None of the values below was calculated or measured; each is a machine-learned estimate of what the named method would yield. Some random noise has been added.

Density functional theory with surrogate HSE06 puts the binding energy (separated minus paired, all defects neutral) for a vacancy left by a missing Si atom adjacent to La substituting for Ge in SiGe (F-43m) at 3.1 eV.
We consider Be (hcp) on Ge(111) with one Sc atom in an interstitial position at the interface (remark: an idealized interface), for which the surrogate r2SCAN segregation energy (best interface site versus semiconductor bulk, negative values favour pile-up) is -1.15 eV.
Property: segregation energy (dopant energy at the best interface site minus that inside the semiconductor); system: one C atom in place of a host Si atom at the interface between Er3Si5 (AlB2 type with ordered vacancies) and Si(110) (remark: an idealized interface); surrogate r2SCAN value: about -0.72 eV.
Within surrogate r2SCAN, the segregation energy (negative when the best interface site is more stable than a site inside the semiconductor) for the Zn interstitial at the plane of contact between Cd (hcp) and Si(001) (remark: an idealized interface) comes to about -1.83 eV.
For reference, the surrogate HSE06 binding energy (separated minus paired, all defects neutral) for an extra Pd atom between lattice sites as a nearest neighbour of the W-on-Si substitution in SiGe (F-43m) is 2.4 eV.
Based on surrogate r2SCAN, the segregation energy (best interface site versus semiconductor bulk, negative values favour pile-up) for interstitial Al at the plane of contact between ZrAs and Si(111) (remark: an idealized interface) is estimated at 0.1 eV.
